Surrogate-model predictions

1. GaN, gallium interstitial adjacent to the beryllium interstitial: ML-estimated HSE06 binding energy E<sub>b</sub> (Fermi level at the conduction band minimum, positive = bound) 0.7 eV
2. GaSb, gallium-vacancy-assisted migration of gallium-site calcium, charge state -2: surrogate r2SCAN migration barrier 2.05 eV